Surrogate-model predictions

Crystal  Theory  Remark  Work of separation [J/m2]
P63/mmc Re(0001) on R-3 La4Ti3O12(0001)  estimated r2SCAN+rVV10  this method failed a lab check: work of separation  1.6
Pt2B(10-10) [P6_3/mmc]/RbErO2(0001) [R-3m] interface  estimated r2SCAN+rVV10  this method failed a lab check: work of separation  0.6
Co(100) [Fm-3m]/ZrO2(100) [Pca2_1] interface  estimated r2SCAN+rVV10  this method failed a lab check: work of separation  1.8
TaGe2(10-11) [P6_222]/MoO2(100) [P2_1/c] interface  estimated r2SCAN+rVV10  -  1.6
HfH2(112) [I4/mmm]/ScPt3(100) [Pm-3m] interface  estimated r2SCAN+rVV10  -  3.9
Ta-terminated Ta2N(10−11)/Ce(111) interface  estimated r2SCAN+rVV10  this method has passed no lab check, and failed one on pairs that react  3.8
Fm-3m ThGe(100) on P63/mmc NiSb(10-11)  estimated r2SCAN+rVV10  -  2.3
Fm-3m PbS(100) on Pm-3m CsBr(110)  estimated r2SCAN+rVV10  -  0.3
LuMg(100) [Pm-3m]/Co2FeGa(100) [Fm-3m] interface  estimated r2SCAN+rVV10  -  4.1
Pb(001) on HfSi(111) (FeB structure)  estimated r2SCAN+rVV10  this method has passed no lab check, and failed one on pairs that react  1.4
Ag3Sn(001) [Pmmn]/BaAg2(011) [Imma] interface  estimated r2SCAN+rVV10  -  1.3
I4/mmm ZrAl3(101) on Fm-3m Pb(110)  estimated r2SCAN+rVV10  -  1.6
LuIr2(110) [Fd-3m]/BaSb2O6(10-11) [P-31m] interface  estimated r2SCAN+rVV10  this method failed a lab check: work of separation  2.5
LiGa(100) [Fd-3m]/KNO3(11-20) [R3m] interface  estimated r2SCAN+rVV10  this method failed a lab check: work of separation  1
Sr3P2O8(01-12) [R-3m]/NaBr(110) [Fm-3m] interface  estimated r2SCAN+rVV10  -  0.5
Si(111) [Fd-3m]/CsN3(100) [I4/mcm] interface  estimated r2SCAN+rVV10  -  0.7
Li3As(0001) [P6_3/mmc]/Ga4GeO8(20-1) [C2/m] interface  estimated r2SCAN+rVV10  -  0.8
Y2SiO5(001)/Ca(001) interface  estimated r2SCAN+rVV10  this method failed a lab check: a work of adhesion's change between two substrates  1.3
AlGaN2(100) [Pmc2_1] [wurtzite (11-20)]/Ar(100) [Fm-3m] interface  estimated r2SCAN+rVV10  -  0.2
I41/amd YSi2(103) on Cmcm CsCuO(110)  estimated r2SCAN+rVV10  this method failed a lab check: work of separation  0.3
W(110) on SnO2(100) (rutile structure)  estimated r2SCAN+rVV10  this method failed a lab check: a work of adhesion's change between two substrates  3.4
ScPt(111) [Pm-3m]/Ni(100) [Fm-3m] interface  estimated r2SCAN+rVV10  -  3.7
HfSiO4(101)/CuPd(110) interface  estimated r2SCAN+rVV10  this method failed a lab check: a work of adhesion's change between two substrates  1.3
PdTe(10-10) [P6_3/mmc]/NiSb2(110) [Pnnm] interface  estimated r2SCAN+rVV10  -  1.2